A fitted model's guesses for known or invented materials:

Crystal & Symmetry & Theory & Density of states at the Fermi level [per eV per atom] \\
\hline
Cu4Ir2Zn & P-4m2 & ML-DFT (r2SCAN) & 0.510 \\
Zn$_{2}$Ir$_{3}$Ga$_{2}$ & No. 166 & ML-DFT (r2SCAN) & 0.447 \\
RhLaZn & P3 & ML-DFT (r2SCAN) & 0.534 \\
Mg$_{4}$Be$_{3}$Sn$_{2}$BRh$_{10}$ & No. 89 & ML-DFT (r2SCAN) & 0.288 \\
YNi2GeP & I4mm & ML-DFT (r2SCAN) & 0.436 \\
Gd$_{4}$Se$_{2}$O & No. 74 & ML-DFT (r2SCAN) & 0.424 \\
Ag6TeSe2 & C2/m & ML-r²SCAN+rVV10 & 0.0150 \\
NaIn$_{4}$SnSb$_{3}$ & No. 215 & ML-r²SCAN+rVV10 & 0.0153 \\
VIrTi$_{3}$ & No. 129 & ML-DFT (r2SCAN) & 0.81 \\
TaFeSn$_{2}$ & No. 2 & ML-DFT (r2SCAN) & 0.447 \\
SiZnTa & No. 43 & ML-DFT (r2SCAN) & 0.354 \\
Cu$_{2}$ScTe$_{2}$S & No. 9 & ML-r²SCAN+rVV10 & 0.463 \\